Predictions of a model fitted to DFT for possibly hypothetical materials (not simulated directly).

When the Sr0.5Pb0.5Zr0.25Ti0.75O3/Sr0.5Pb0.5Zr0.5Ti0.5O3 heterojunction (substrate: NaNbO3(001)) is calculated with an ML model of a dielectric-dependent hybrid + SOC (remark: this method failed a lab check), the CBM of Sr0.5Pb0.5Zr0.5Ti0.5O3 relative to Sr0.5Pb0.5Zr0.25Ti0.75O3 is 0.63 eV. When the Ag0.5Na0.5TaO3/KSb0.25Nb0.75O3 heterojunction (substrate: Ca0.5Pb0.5HfO3(001)) is calculated with an ML model of a dielectric-dependent hybrid + SOC (remark: this method failed a lab check), the CBM of KNb0.75Sb0.25O3 relative to Na0.5Ag0.5TaO3 is -0.84 eV. When the Na0.5K0.5TaO3/SrTi0.25Zr0.75O3 heterojunction (substrate: PbSnO3(001)) is calculated with an ML model of a dielectric-dependent hybrid + SOC (remark: this method failed a lab check), the CBM of SrZr0.75Ti0.25O3 relative to K0.5Na0.5TaO3 is 0.75 eV. We ran an ML model of a dielectric-dependent hybrid + SOC on the SrTiO3/LaSc0.5Al0.5O3 heterojunction (substrate: LaAl0.5Lu0.5O3(001)) (remark: this method failed a lab check) and found that its CBM of LaAl0.5Sc0.5O3 relative to SrTiO3 is 2.61 eV.